compound, space group, case, theory, remark, result
InxGa1−xAs (x = 0.5625)/In0.4375Al0.1875Ga0.375As0.9375Sb0.0625 heterojunction (substrate: InP(001)), -, -, ML-HSE06 with spin–orbit coupling, this method failed a lab check, electron barrier from the first layer into the second 0.22 eV
Ge7Si25, P1, -, ML-r2SCAN, -, electronic permittivity 12.3
amorphous W52Ba27Sr11Ti10 oxide, -, -, ML-r2SCAN+rVV10, a learned potential made the glass, Young's modulus 39.2 GPa
TiSr2O3Cl2, P4/nmm, Cl-on-O antisite defect (Cl(O)), ML-r2SCAN with HSE06 band edges, further charges may be stable, transition level above valence band (+1/0) 3.31 eV
TaRuMn2O6, Fm-3m, -, ML-HSE06, -, estimated band gap 1.93 eV
amorphous Ga87As13, -, -, ML-r2SCAN+D3, a learned potential made the glass, formation energy -0.53 eV/atom
InxGa1−xAs (x = 0.5)/Al0.5Ga0.5As0.375Sb0.625 heterojunction (substrate: InP(001)), -, -, ML-HSE06 with spin–orbit coupling, this method failed a lab check, electron barrier from the first layer into the second 1.00 eV
LaPd3(110) (Pm-3m)/MgNb2O6(010) (Pbcn), -, -, ML-r2SCAN+rVV10 with HSE06 band edges, this method failed a lab check, electron barrier 0.96 eV